# A fitted model's guesses for possibly hypothetical materials

1. Pd2As/β-Ga2O3 (100) interface: ML-r²SCAN with HSE06 band edges (remark: this method failed a lab check) electron Schottky barrier 0.90 eV
2. Ta2Ni/SiGe (001) interface: ML-r²SCAN with HSE06 band edges (remark: this method failed a lab check) electron Schottky barrier 0.64 eV
3. YSe/AlN (0001) interface: ML-r²SCAN with HSE06 band edges (remark: this method failed a lab check) electron Schottky barrier 1.18 eV
4. HfNi2Si2/diamond (111) interface: ML-r²SCAN with HSE06 band edges (remark: this method failed a lab check) electron Schottky barrier 4.30 eV
5. Ta3Au/GaSb (001) interface: ML-r²SCAN with HSE06 band edges (remark: this method failed a lab check) electron Schottky barrier 0.41 eV
6. Pd3Pb on β-Ga2O3(100): ML-r²SCAN with HSE06 band edges (remark: this method failed a lab check) electron Schottky barrier 0.52 eV
7. ErGa2/ZnO (10-10) interface: ML-r²SCAN with HSE06 band edges (remark: this method failed a lab check; 4f levels left out) electron Schottky barrier -0.42 eV
8. Hf5Ge3/ZnO (10-10) interface: ML-r²SCAN with HSE06 band edges (remark: this method failed a lab check) electron Schottky barrier -0.27 eV